| formula | space group | system | theory | remark | result |
|---|---|---|---|---|---|
| CsRbSb2O2F8 | C2/c | - | ML-HSE06 hybrid DFT | - | estimated electronic band gap 5.6 eV |
| Be(H2VO2)2(001) slab | No. 92 | from the bulk band edges | ML-r2SCAN+rVV10 | - | ionisation energy 4.3 eV |
| GaIr2O6(101) slab | No. 113 | - | ML-r2SCAN meta-GGA | - | work function φ 6.0 eV |
| AlTa3O9 | No. 15 | (Al_Ta + Ta_Al) defect complex, charge: 0 | ML-r2SCAN meta-GGA | - | antisite pair formation energy (nearby sites) 1.7 eV |
| AlYPOx glass (Al:Y:P = 68:22:10) | - | - | ML-r2SCAN meta-GGA | a learned potential made the glass | static dielectric constant 10 |
| Cs2CeBr6(10-13) slab | No. 164 | from the bulk band edges | ML-r2SCAN+rVV10 | - | ionisation energy 7.0 eV |
| 1L antimonene in contact with Ga(010) | - | - | ML-r2SCAN+rVV10 | - | Wad (unrelaxed) 1.0 J m⁻² |
| Ca2PbTe3(101) slab | No. 44 | - | ML-r2SCAN meta-GGA | - | ionisation energy 5.0 eV |
| BaTiF6(01-12) slab | No. 166 | from the bulk band edges | ML-HSE06 hybrid DFT | - | ionisation energy 10.4 eV |
| Sb(0001) on top of TiSi(001) | - | - | ML-r2SCAN+rVV10 | this method failed a lab check | ideal work of separation (W_sep) 1.0 J m⁻² |
| 3C-SiC(110) contacted by Lu3Si5 | - | - | ML-r2SCAN with HSE06 band edges | this method failed a lab check | Schottky barrier to the conduction band 0.5 eV |
| junction between SrHfxTi1−xO3 (x = 0.5) and LaGaxSc1−xO3 (x = 0.25), (001) orientation, at the in-plane lattice constant of SrTiO3 | - | - | an ML model of a dielectric-dependent hybrid + SOC | this method failed a lab check | conduction band discontinuity ΔEc (positive if higher in LaGa0.25Sc0.75O3) 1.9 eV |
| Ba2SrTeO6(10-11) slab | No. 148 | from the bulk band edges | ML-r2SCAN meta-GGA | - | ionisation energy 3.4 eV |
| Sc2Pt on Si(110) | - | - | ML-r2SCAN meta-GGA | - | interfacial energy per unit area (γ_int) 0.1 J m⁻² |
| amorphous Sb38Al36Sr26 oxide | - | - | an ML model of a learned potential | - | density (d) 4.0 g/cm^3 |
| Ca | P63/mmc | dilute Mn solute | ML-r2SCAN meta-GGA | - | ΔH_sol (elemental solute reference) 0.7 eV |